Q: What does ML-r2SCAN+rVV10 with HSE06 band edges give for the trigonal tin disulfide (0001)/monoclinic bismuth oxide (10$\bar{1}$) interface?
A: The valence offset (film less substrate) is -1.42 eV.

Q: What does ML-DFT (r2SCAN) give for the (30-1) surface of La3O3(AsO4) in C2/m?
A: The surface energy is 0.69 J/m².

Task: estimate the ML-hybrid DFT (HSE06) result for Ge$_6$As$_8$Os$_3$S$_{25}$ in #2.
Answer: predicted band gap 1.98 eV

Task: estimate the ML-DFT (r2SCAN) result for the (001) surface of YMg2 in Imma.
Answer: surface energy 0.99 J/m²

Q: What does ML-hybrid DFT (HSE06) give for KPu(PO$_4$)$_2$ in #12?
A: The predicted band gap is 2.56 eV.

Task: estimate the ML model of a dielectric-dependent hybrid + SOC result for PbHfO3/NaSbO3 on SrZrO3(001) (remark: this method failed a lab check).
Answer: hole barrier from the first layer into the second 1.15 eV

Q: What does ML-r2SCAN+rVV10 with HSE06 band edges give for lithium at the magnesium position (Li$_{\mathrm{Mg}}$) in MgGa$_2$SnP$_4$ in #121 (remark: further charges may be stable)?
A: The transition level above valence band (0/-1) is 0.10 eV.

Q: What does ML-DFT (r2SCAN) give for Na$_2$PbMgO$_4$ in #10?
A: The energy of formation is -1.82 eV per atom.

Task: estimate the ML-r2SCAN+rVV10 with HSE06 band edges result for Co(0001) on Ta2O5(110) (B-type pentoxide structure).
Answer: electron barrier 1.75 eV

Task: estimate the ML-r2SCAN on a learned potential's paths result for N migration by the vacancy mechanism in Ti3VN4 in Pm-3m (path: the easiest).
Answer: migration barrier 3.42 eV

Q: What does ML-DFT (r2SCAN) give for Sc$_8$Ge$_3$PSe$_4$ in #166?
A: The plasma frequency is 3.01 eV.

Task: estimate the ML-r2SCAN, quasi-harmonic to first order result for PbZnBP$_2$O$_9$ in #2.
Answer: mean linear thermal expansion at 300 K by r2SCAN 8.4 10⁻⁶/K

Q: What does ML-DFT (r2SCAN) give for a single germanium impurity atom in Zr in #194?
A: The heat of solution from its element is -1.07 eV.

Task: estimate the ML-DFT (r2SCAN) result for Rh$_5$O$_4$ in #194.
Answer: energy of formation -0.54 eV per atom

Q: What does ML-DFT (r2SCAN) give for SrGa3GeN5 in P21 (remark: without LO-TO splitting)?
A: The top optical phonon is 820 cm⁻¹.

Q: What does ML-hybrid DFT (HSE06) give for tellurium at the iodine position (Te$_{\mathrm{I}}$) in Ca$_2$(C$_2$I$_4$)Br$_2$·2H$_2$O in #12 (remark: further charges may be stable)?
A: The transition level above valence band (+1/0) is 1.28 eV.